# Neural-network predictions for materials that may not exist (not first-principles results)

formula; symmetry; system; theory; remark; result
TiVGa2; P4/mmm; -; ML-r2SCAN; -; ωp 3.90 eV
MgSiN2; I-42d; Mn on Mg's site; ML-HSE06; further charges may be stable; (+/0) defect level above the top of the valence band 1.15 eV
BaCeS3; Pnma; Y_Ce, at the allowed chemical potentials that minimize its formation energy; ML-r2SCAN+rVV10 with HSE06 band edges; further charges may be stable; midgap formation energy 0.46 eV
Rb4PbU3O12; Im-3m; -; ML-HSE06; -; electronic part of the relative permittivity (εel) 4.20